# Approximate values from a learned model

| Crystal | Symmetry | Case | Method | Remark | Result |
|---|---|---|---|---|---|
| Na₃AuGe₅ (sodium gold germanide) | No. 9 | - | ML-HSE06+SOC | - | electron effective mass 0.30 m_0 |
| P4/nmm tin monoxide (001)/Imma nickel ferrite (100) [spinel (110)] heterostructure | - | - | ML-r2SCAN+rVV10 with HSE06 band edges | - | valence-band offset (SnO minus NiFe₂O₄) 1.36 eV |
| F4̄3m silicon carbide (110) with a Fddd scandium(III) sulfide (001) overlayer | - | - | ML-r2SCAN+rVV10 | this method failed a lab check | work of separation (WoS) 1.37 J/m² |
| HfTiSi (hafnium titanium silicide) | No. 62 | (100) surface plane | ML-r2SCAN meta-GGA | - | electron work function 3.64 eV |